Crystal, Space group, Case, Method, Remark, Result
monoclinic KScSi2O6(11-1) slab, C2/c, -, ML-DFT (r2SCAN), -, ionization potential 6.01 eV
triclinic Np23S32, P1, -, ML-hybrid DFT (HSE06), -, estimated electronic band gap 0.26 eV
"Pnnm NiSb2(010) on Fdd2 Sr3P4(100), fit 2", -, -, ML-r2SCAN+rVV10, this method failed a lab check, work of separation 1.03 J m⁻²
BiHf2TaO8, Immm, (010) surface, ML-DFT (r2SCAN), -, ionization potential 6.68 eV